Rough figures, taken from calculations and perturbed at random

- CuAu-I ordered InGaAs2 in P-4m2, In vacancy, an ordered alloy: approximate HSE06 (remark: v_In can rearrange into a lower defect) 0/-1 transition level relative to the CBM (downward) 0.62 eV
- α-quartz SiO2, first-neighbour pair formed by a single Zr atom replacing Si and a single K interstitial: approximate HSE06 (remark: the host may rearrange around Zr_Si–K_i(-1); Zr_Si–K_i(-1) may not be converged) +1/-1 thermodynamic level below the CBM 0.46 eV
- monoclinic HfO2, N_O substitution paired with a Ti atom occupying a Hf site: approximate HSE06 E_C − ε(+3/+2) 3.94 eV
- sinoite (Si2N2O), C_N-C_N complex: approximate HSE06 depth of the -1/-2 level below the CBM 2.91 eV